Rough figures, taken from calculations and perturbed at random

When a hydrogen–aluminum defect pair (Hᵢ–Al_Hf) in m-HfO₂ is calculated with approximate HSE06 hybrid DFT, the binding energy (positive if they attract) (Al_Hf(-1) + H_i(-1) → Al_Hf–H_i(-2)) is -0.33 eV.